Ti3Zr (Pmmn)
functional: ML-r²SCAN
product of resistivity and mean free path: 13.6 ×10⁻¹⁶ Ω m²

rhombohedral K2Pt3Se2 (#166)
functional: ML-r²SCAN
reflectance at 633 nm: 36.3 %

trigonal ReNa3O5 (#152)
functional: ML-r²SCAN
vibrational energy at 0 K: 62.2 meV per atom

orthorhombic Pt5Rh4Ni (#47)
functional: ML-r²SCAN
absorptive part ε2 of the interband dielectric function averaged from 800 to 2500 nm: 77.3